crystal & space group & case & functional & remark & result \\
\hline
CuRhCoAl & F-43m & - & ML-r2SCAN meta-GGA & - & shear modulus 69 GPa \\
non-crystalline Ga–Se–S (10 at.% Ga, 54 at.% Se and 36 at.% S) & - & - & ML-HSE06 hybrid DFT & a learned potential made the glass & estimated band gap (tail states excluded) 2.05 eV \\
(001)-oriented ordered Ba0.5Ca0.5Te2 surface & P4/nbm & - & ML-r2SCAN+rVV10 & - & ionization potential (IP) 2.43 eV \\
Sn2Ni2Ca & Fddd & - & ML-r2SCAN meta-GGA & - & B_0 79 GPa \\
Cd0.3125Mg0.6875S/Si0.90625Sn0.09375 heterojunction on a (001) Si0.75Ge0.25 substrate & - & - & ML-HSE06 with spin–orbit coupling & this method failed a lab check & valence band step from Si0.90625Sn0.09375 to Cd0.3125Mg0.6875S -2.03 eV \\
CdS0.9375Se0.0625/In0.5Al0.5As on InP(001) & - & - & ML-HSE06 with spin–orbit coupling & this method failed a lab check & valence band step from In0.5Al0.5As to CdS0.9375Se0.0625 -1.09 eV \\
TaNb2Bi & P42/mmc & (113) surface & ML-RPBE & - & H adsorption energy (RPBE) -0.90 eV \\
KLiMnCO7As & P21 & - & ML-r2SCAN+U & - & hole effective mass m_p* 10.2 m_e \\
DyBO3 & P-1 & - & ML-r2SCAN meta-GGA & - & r2SCAN-BTE orientationally averaged lattice thermal conductivity at 300 K in the isotopically pure limit 3.23 W/m·K \\
non-crystalline Si0.48Sr0.23Ta0.15Ti0.14Ox & - & - & ML-r2SCAN meta-GGA & a learned potential made the glass & E_form -3.08 eV per atom \\
Ag2Cd3Ca5P18 & C2/m & for T = 300 K & ML-r2SCAN+rVV10 & - & isotopically pure lattice thermal conductivity 1.31 W/m·K \\
Sr3V2O8 (0001) [R-3m]/GeO2 (10-10) [P3121] junction & - & - & ML-r2SCAN+rVV10 with HSE06 band edges & - & valence band step from GeO2 to Sr3V2O8 0.47 eV \\
SrTiO3/PbTi0.25Ge0.75O3 heterojunction on a (001) LaYO3 substrate & - & - & an ML model of a dielectric-dependent hybrid with spin–orbit coupling & this method failed a lab check & conduction band step from SrTiO3 to PbTi0.25Ge0.75O3 -0.37 eV \\
(061)-oriented Pd5Ta7 surface & Cmmm & - & ML-r2SCAN meta-GGA & - & electron work function 4.51 eV \\
LaGaO3/NaSbO3 heterojunction on a (001) BiScO3 substrate & - & - & an ML model of a dielectric-dependent hybrid with spin–orbit coupling & this method failed a lab check & valence band step from NaSbO3 to LaGaO3 0.49 eV \\
bilayer Nb3Cl8 & - & - & ML-r2SCAN+rVV10 & this method failed a lab check & interfacial work of separation 0.232 J/m2 \\